# A fitted model's guesses for materials that may not exist

Crystal, Symmetry, Theory, −ε′/ε″ (633 nm)
Mg5Rh4Au, "P4/mmm, No. 123", ML-DFT-r2SCAN, 0.67
Ba3Au2Ga2, "Immm, No. 71", ML-DFT-r2SCAN, 0.51
Sr2Ru2Ag3, "C2/m, No. 12", ML-DFT-r2SCAN, 0.13
Hf2Zr3Mn5Au5, "R-3m, No. 166", ML-DFT-r2SCAN, 0.07